ML estimates for materials that may not exist

| crystal | symmetry | functional | result |
|---|---|---|---|
| Y3Hg2Sb3(0001) | P63/mcm | ML-r2SCAN meta-GGA | r2SCAN-calculated hydrogen adsorption energy ΔE_H -0.05 eV |
| RhGa(011) | Pnma | ML-RPBE | energy of oxygen adsorption with the revised Perdew–Burke–Ernzerhof (RPBE) functional 1.03 eV |